Formula, Space group, Case, Method, Remark, Result
tetragonal Ca12Gd2HoAg15, P4/mmm, -, ML-r2SCAN, -, plasma frequency 4.35 eV
orthorhombic Na11Li11Cu4O13, C222_1, -, ML-r2SCAN, -, static dielectric constant 10.4
hexagonal WMo3Se8, P-6m2, (20-21) surface plane, ML-r2SCAN, -, ionization potential 5.06 eV
Ge29Sb31Se40 glass, -, -, ML-r²SCAN with HSE06's shift, a learned potential made the glass; this method failed a lab check, predicted Tauc gap 0.58 eV
monoclinic Y4Zr2In3P3, C2/c, -, ML-r2SCAN, -, plasma frequency 2.59 eV
monolayer TiS3 on Ir(111), -, -, ML-r²SCAN+rVV10 with HSE06 band edges, this method failed a lab check, electron barrier 0.16 eV
Al25As9Sb66 glass, -, -, an ML model of a learned potential, -, density 5.21 g/cm³
Ge47As18Sb6S29 glass, -, -, ML-r²SCAN+rVV10, a learned potential made the glass, formation energy -0.03 eV/atom
cubic Mo7Ge, Im-3m, -, ML-r2SCAN, -, shear modulus 113 GPa
tetragonal ZrPdBe, P4/nmm, -, ML-r2SCAN, -, formation energy -0.49 eV per atom
β-(AlxIn1−x)2O3 (x = 0.75)/β-AlxIn1−xGaO3 (x = 0.5) heterojunction on β-Al0.25Ga1.75O3(010), -, -, an ML model of a dielectric-dependent hybrid with spin–orbit coupling, this method failed a lab check, electron barrier from the first layer into the second -0.93 eV
HfO2 with a Re3Bi metal gate, -, -, ML-r2SCAN, a learned potential made the glass, unrelaxed work of separation 0.18 J/m²
tetragonal Cr2Mo4O15F6, P4/mbm, for T = 300 K, ML-r²SCAN+U, -, isotopically pure lattice thermal conductivity 1.53 W/(m K)
monoclinic Ca4Zn3Ga2CuGe2, P2_1/m, -, ML-r2SCAN, -, plasma frequency 3.11 eV
Ta in the Pd matrix (T = 750 K), -, -, ML-r2SCAN, -, free energy of segregation to grain boundaries -0.04 eV
monoclinic RbGaCr2O8, C2/m, gallium-site nickel, ML-r²SCAN with HSE06 band edges, further charges may be stable, transition level above valence band (+1/0) 1.15 eV
tetragonal Ti2MnAg, P4/mmm, -, ML-r2SCAN, -, shear modulus 48.2 GPa
tetragonal CaBe4, P4/mbm, (210) surface plane, ML-r2SCAN, -, surface energy 1.28 J/m²
CuZn (110)/ML BiOBr junction, -, -, ML-r²SCAN+rVV10, -, unrelaxed work of separation 0.31 J/m²
tetragonal SrY4Rh5, P4/mmm, -, ML-r2SCAN, -, predicted band gap 0.00 eV
"Mg (0001) [P6_3/mmc] contact to TlErS2 (0001) [R-3m], coincidence cell 2", -, -, ML-r²SCAN+rVV10 with HSE06 band edges, this method failed a lab check; 4f levels left out, electron barrier 1.11 eV
monoclinic BaLa2Ga2As4, P2_1/c, -, ML-r²SCAN+rVV10, -, mean electron effective mass 0.45 electron masses
orthorhombic Ca5Sb2P, Pnma, -, ML-HSE06, -, electronic permittivity 9.1
"HfSiO4 with a Nb3Ta metal gate, interfacial oxygen 4.5 nm⁻²", -, -, ML-r2SCAN, a learned potential made the glass; this method failed a lab check, effective work function 4.31 eV